Predictions of a model fitted to DFT (not simulated directly).

ML-r2SCAN with HSE06 band edges run on Na2GdAlSnTeO9 (P-1), Nb on Na's site (remark: further charges may be stable) finished: transition level above valence band (0/-1) = 4.05 eV
ML-r2SCAN with HSE06's shift run on amorphous Ge16Si10Te45Se29 (remark: a learned potential made the glass; this method failed a lab check) finished: predicted Tauc gap = 0.88 eV